In place of calculations or measurements, all entries below give a machine-learned model's estimate of what the named method would yield. Some random noise has been added.

Turning to a Be–Pd defect pair (BeSi–PdSi) in zincblende Si0.5Ge0.5 (F-43m, no. 216, ordered alloy phase), the surrogate hybrid DFT (HSE06) binding energy Eb (energy released on pairing) for neutral defects amounts to 0.47 eV.
This section concerns Mg on Si's site next to interstitial O in zinc-blende SiGe (F-43m, an ordered alloy), whose binding energy (positive if they attract) (between neutral defects) in surrogate hybrid DFT (HSE06) is about 0.4 eV.
In the case of In on Si's site next to interstitial Co in zinc-blende SiGe (F-43m, an ordered alloy), the binding energy (positive if they attract) (between neutral defects) from surrogate hybrid DFT (HSE06) is 1.0 eV.
At the surrogate hybrid DFT (HSE06) level, the E_bind (neutral defects, energy cost of separating the pair) for a substitutional La impurity at the Ge site adjacent to Hf at an interstitial site (La_Ge–Hfᵢ) in zinc-blende Si₀.₅Ge₀.₅ (ordered mixed crystal) is 2.7 eV.
For a single Cl interstitial added to a single Be2V defect in diamond-cubic germanium (Fd-3m, No. 227), surrogate hybrid DFT (HSE06) gives the capture energy (drop in energy on adding one neutral interstitial to the neutral cluster) as about 4.5 eV.
Going by surrogate hybrid DFT (HSE06), the binding energy of the complex (neutral pair from neutral constituents, positive if bound) for a Li–Ni defect pair (Li_Ge–Ni_i) in diamond-cubic Ge (No. 227) should be 3.0 eV.
The association energy for neutral pair from neutral constituents (energy released on pairing) that surrogate hybrid DFT (HSE06) assigns to Sn on Ge's site next to interstitial Co in zinc-blende SiGe (F-43m, an ordered alloy) is -0.1 eV.
Method: surrogate hybrid DFT (HSE06); property: cumulative binding energy; structure: a complex of one vacancy and one Sb and two S on adjoining lattice sites in diamond-cubic Ge (Fd-3m) (remark: all defects neutral); value: 5.9 eV.
Surrogate hybrid DFT (HSE06) puts the total binding energy (energy released on assembling the neutral cluster from isolated neutral defects) for a vacant site bordered by one Be and three As in substitutional positions in diamond-cubic germanium (Fd-3m) at 5.29 eV.
For the binding energy for neutral defects (positive = bound) of the Zn-Mn pair (Zn_Ge–Mn_i) in zinc-blende Si0.5Ge0.5 (#216, an ordered alloy), surrogate hybrid DFT (HSE06) yields 1.6 eV.
Our surrogate hybrid DFT (HSE06) estimate of the binding energy (positive if they attract) (between neutral defects) for a vacancy of Si next to Zn on Si's site in zinc-blende SiGe (F-43m, an ordered alloy) is about 1.0 eV.
According to surrogate hybrid DFT (HSE06), the binding energy (positive if they attract) (between neutral defects) for a Fe atom occupying a Si lattice site next to an interstitial Nb atom in zinc blende GeSi (ordered alloy) equals 2.63 eV.
Entry for substitutional Al on the Ge site complexed with substitutional Br on the Si site (Al_Ge–Br_Si) in zinc-blende SiGe (F-43m, an ordered alloy): surrogate hybrid DFT (HSE06) association energy for neutral defects (energy cost of separating the pair) = 2.01 eV.
We consider a Ge–Sr defect pair (GeSi–SrSi) in silicon (Si), for which the surrogate hybrid DFT (HSE06) binding energy for neutral defects (energy cost of separating the pair) is 0.7 eV.
Turning to the N_i defect attached to a dopant-vacancy complex of composition As3V in diamond cubic Si (Fd-3m) (remark: all defects neutral), the surrogate hybrid DFT (HSE06) interstitial-to-cluster binding energy amounts to 1.7 eV.
The predicted total binding energy (neutral cluster relative to all its separate neutral parts, positive if bound) for the B3ZnV complex in diamond cubic elemental silicon (Fd-3m), using surrogate hybrid DFT (HSE06), is 3.53 eV.
Note on the Cu$_{i}$–S$_{Si}$ center in diamond cubic Si (Fd-3m): binding energy (positive if they attract) (between neutral defects) with surrogate hybrid DFT (HSE06) is 0.1 eV.
